{"compound": "β-Al0.25In0.5Ga1.25O3/β-AlGaO3 interface grown on β-In0.25Ga1.75O3(010)", "method": "an ML model of a dielectric-dependent hybrid + spin-orbit coupling", "remark": "this method failed a lab check", "conduction band offset (β-AlGaO3 relative to β-Al0.25In0.5Ga1.25O3) [eV]": 1.2}
{"compound": "AuCu on top of SiGe (110)", "method": "ML-r²SCAN with HSE06 band edges", "remark": "this method failed a lab check", "Schottky barrier Φ_n [eV]": 0.8}
{"compound": "Ga2CaPt2Cu", "space_group": "P-4m2, tetragonal", "method": "ML-DFT (PBEsol)", "shear modulus μ [GPa]": 24}
{"compound": "Tl2SeSI2", "space_group": "P2_1/c, monoclinic", "method": "ML-r²SCAN+rVV10", "remark": "without LO-TO splitting", "top zone-centre optical mode [cm^-1]": 425}